Predictions of a model fitted to DFT (not first-principles results):

We ran ML-DFT (r2SCAN) on CuLiSb (P6₃mc, No. 186) and found that its tensile modulus is 71 GPa.
When PbZn4VO4 (P1) is calculated with ML-r2SCAN+rVV10, the tensile modulus is 64 GPa.